- RhPb2 on a Ge(111) substrate: ML-r2SCAN with HSE06 band edges (remark: this method failed a lab check) n-type SBH 0.65 eV
- cubic Cu(111)/tetragonal Fe2B(101) interface: ML-r2SCAN+rVV10 (remark: this method failed a lab check) interfacial work of separation 3.40 J/m^2
- trigonal Nd2O2Se(0001)/orthorhombic Ba2ZnAs2(110) interface, lattice match 2: ML-r2SCAN+rVV10 (remark: this method failed a lab check) interfacial work of separation 0.49 J/m^2
- amorphous Te84Ta16 oxide: ML-r2SCAN+rVV10 (remark: a learned potential made the glass) elastic modulus 52.3 GPa
- PdPt4Sn in P4/mmm, #123: ML-r²SCAN intraband plasma frequency 6.33 eV
- ScNdO2(O2) in Cm, #8, (001) surface plane: ML-r²SCAN surface energy 1.00 J/m^2
- AlAs1−xSbx (x = 0.3125)/InxGa1−xAs (x = 0.3125) heterojunction grown on Al0.9375Ga0.0625P(110): ML-HSE06 + spin-orbit coupling (remark: this method failed a lab check) barrier height for electrons going from AlAs0.6875Sb0.3125 to In0.3125Ga0.6875As 0.22 eV
- Ru3S5F2 in R-3, #148, (01-18) surface plane, from the bulk band edges: ML-HSE ionization energy 6.26 eV
- InPO4 in Cmcm: ML-r²SCAN (remark: without LO-TO splitting) highest optical phonon frequency at Γ 1159 cm-1
- ZnMn3O4 in P-43m, #215: ML-r²SCAN average LTC at 300 K excluding isotope scattering, from r2SCAN Boltzmann transport calculations 21.9 W/(m K)
- ScGa2 in Cmmm, #65: ML-r2SCAN+rVV10 elastic shear modulus 59 GPa
- LaGaTeO6 in P312, Ga on Te's site, in the growth that favours it most: ML-r2SCAN with HSE06 band edges (remark: further charges may be stable) midgap formation energy 3.31 eV
- amorphous Ti65Nb35 oxide: ML-r²SCAN (remark: a learned potential made the glass) low-frequency dielectric constant 29.4
- Au2(SeBe3)2(SeBe4) in I4/m, #87, Be(i): ML-r2SCAN+rVV10 with HSE06 band edges (remark: further charges may be stable) (+/0) donor level above the valence band 1.21 eV
- amorphous Sb23Te43Se34: ML-r2SCAN+D3 (remark: a learned potential made the glass) estimated electronic band gap ignoring tail states 0.94 eV
- KAgSe2 in P4/mbm, #127: ML-r2SCAN+rVV10 elastic shear modulus 14.4 GPa